Output of a DFT surrogate for possibly hypothetical materials (not simulated directly)

compound & method & remark & modulus of elasticity [GPa] \\
\hline
amorphous Ni22Si39H39 at 1.793 g/cm³ & ML-r2SCAN+rVV10 & a learned potential made the glass & 59 \\
a-Ge$_{22}$Zr$_{11.3}$O$_{66.7}$ & ML-r2SCAN+rVV10 & a learned potential made the glass & 75 \\